ML-r²SCAN+rVV10 gives the strontium silver tin sulfide SrAg₂SnS₄ (I222) a hydrostatic bulk modulus of 41 GPa.

ML-r2SCAN meta-GGA gives Sr2TlTaO6 (P21/c) a hydrostatic bulk modulus of 147 GPa.

ML-r2SCAN meta-GGA gives Ir2AlGa (P4/mmm) a hydrostatic bulk modulus of 249 GPa.

ML-r2SCAN meta-GGA predicts that the zirconium chromium telluride ZrCrTe (Imma) has a hydrostatic bulk modulus of 67 GPa.

ML-r2SCAN meta-GGA predicts that the chromium iron nitride Cr₂FeN₂ (P4/mbm) has a hydrostatic bulk modulus of 206 GPa.

ML-r2SCAN meta-GGA predicts that CsMn(NO2)3 (R3) has a hydrostatic bulk modulus of 25 GPa.

ML-r2SCAN meta-GGA gives Ag3CuS2 (Cc) a hydrostatic bulk modulus of 50 GPa.

ML-r2SCAN meta-GGA predicts that the chromium oxide Cr₁₆O₁₅ (R-3m) has a hydrostatic bulk modulus of 148 GPa.

ML-r²SCAN+rVV10 gives Zn2Ga3Ge3PdN (C2/m) a hydrostatic bulk modulus of 86 GPa.

ML-r2SCAN meta-GGA gives Sc₃Al₃Cu₃PdRh₂ (Pm) a hydrostatic bulk modulus of 133 GPa.

ML-r²SCAN+U predicts that the vanadium tungsten oxide V₂WO₈ (Pmmn) has a hydrostatic bulk modulus of 82 GPa.

ML-r2SCAN meta-GGA gives the zirconium cobalt germanide Zr₆CoGe₂ (P-62m) a hydrostatic bulk modulus of 121 GPa.

ML-r2SCAN meta-GGA gives Ca3Gd28Se21N16 (C2221) a hydrostatic bulk modulus of 83 GPa.

ML-r²SCAN+rVV10 gives the magnesium titanium sulfide MgTi₈S₁₆ (P-3m1) a hydrostatic bulk modulus of 40 GPa.

ML-r2SCAN meta-GGA predicts that Ti₂FeRuRh₂Al₂ (P4/mmm) has a hydrostatic bulk modulus of 220 GPa.

ML-r2SCAN meta-GGA predicts that the Y-Co-Rh-Ga compound Y₂CoRhGa₄ (Amm2) has a hydrostatic bulk modulus of 96 GPa.